Estimated by a model fitted to DFT

{"formula": "HfZrO4", "sg": "Pc", "case": "first-neighbour pair formed by interstitial Be and the C_i defect, an ordered alloy", "xc": "ML-predicted HSE06", "remark": "shallow levels aren't counted", "0/-2 level below the conduction band minimum [eV]": 0.76}